Estimates, from a fitted model

For each compound: ML-estimated band gap [eV]; ML-estimated bulk modulus B [GPa]; ML-estimated point of fusion [K]; ML-estimated highest phonon frequency [cm⁻¹]
Nd2SmCo3O9 | 1.09 177 2000 680
SnS1.8O0.2 | 2.03 34.2 1100 470
La$_{1.51}$Ti$_{0.49}$O$_{2.28}$N$_{0.66}$ | 2.17 132 2100 760
CsIO$_{2}$F$_{4}$ [P2$_{1}$/c] | 3.58 12.8 480 820
SrLaSi$_{4}$N$_{7}$ | 4.58 168 2200 1100
RbTa(TlS$_{2}$)$_{2}$ | 2.46 19.5 970 410
Al$_{3}$H$_{3}$O$_{11}$P$_{1.8}$V$_{0.2}$ | 4.67 76 1100 2600
C$_{8.28}$O$_{0.72}$H$_{8}$N$_{2}$S$_{5}$ | 2.09 10.9 500 3300
Hg$_{0.98}$Cd$_{0.02}$Br | 2.61 16.1 510 220
MnCu2GeS2O2 | 2.32 89 1200 630
Nd$_{4}$TiSe$_{4}$O$_{4}$ | 0.41 81 1800 540
Zn$_{0.89}$Co$_{0.11}$O | 3.23 144 1900 590
K$_{0.95}$Cs$_{0.05}$DyS$_{2}$ | 3.82 46.8 1900 270
K2AgSc0.86Sb0.14Br6 | 2.78 20.4 820 240
Cs2AgBi0.17Sb0.83Br6 [Fm-3m] | 2.13 23.1 800 190
Yb$_{2}$Sr$_{2}$S$_{5}$ | 2.48 63 1900 320
Mn$_{0.96}$Zn$_{0.04}$S$_{2}$ | 1.97 65 1200 470
La$_{11}$Ta$_{2}$Te$_{9}$B$_{3}$O$_{17}$ | 1.65 62 1800 1000
Ni$_{2}$SnS$_{4}$ [Cmmm] | 0.86 82 1200 370
Ba$_{0.95}$Sr$_{0.05}$PdF$_{4}$ [I4/mcm] | 3.09 51 1200 510
In$_{6}$Zr$_{0.2}$Te$_{9.8}$Pb | 0.88 24.5 940 200
Rb$_{0.05}$Cs$_{0.95}$Ag$_{7}$S$_{4}$ | 1.00 45.4 1100 300
Si$_{0.07}$H$_{0.93}$ | 11.23 2.30 59 3300
YAsSe2O8 | 4.78 62 1000 920
Ga$_{2}$TeWO$_{6}$ | 3.35 55 1300 920
Cu$_{2}$Mn$_{0.95}$Cd$_{0.05}$GeS$_{4}$ | 2.22 80 1200 400
Cu$_{2.91}$Co$_{0.09}$NO$_{0.396}$ | 1.57 116 1200 700
Eu$_{0.95}$Sn$_{0.05}$TeCo | 0.88 52 1500 210
Cr$_{4}$P$_{3}$S$_{10}$ | 1.27 37.2 1200 560
CaGeSe$_{3}$ | 2.04 36.7 1100 310
Ca$_{3}$AlSe$_{4}$Cl | 3.59 41.0 1500 400
Ho$_{2}$MoI$_{2}$O$_{11}$ | 3.25 73 1200 920